Surrogate-model predictions

When a film of I4/mmm VNi3(101) on Pnma Pt2Ge3(001) is calculated with ML-predicted r2SCAN+rVV10, the work of separation is 3.8 J/m².
We ran ML-predicted r2SCAN+rVV10 on Fm-3m TiN(100) on P-6m2 MoC(11-20) and found that its work of separation is 2.3 J/m².
We ran ML-predicted r2SCAN+rVV10 on a film of Im-3m Nb(100) on Cmce Ta3I7(001) (remark: this method failed a lab check: work of separation) and found that its work of separation is 1 J/m².
When Fm-3m Cu(111) on Pm-3m ZrRh3(111) is calculated with ML-predicted r2SCAN+rVV10, the work of separation is 3.8 J/m².
We ran ML-predicted r2SCAN+rVV10 on Fd-3m LaPt2(111) on Fm-3m LaTe(100) and found that its work of separation is 1.7 J/m².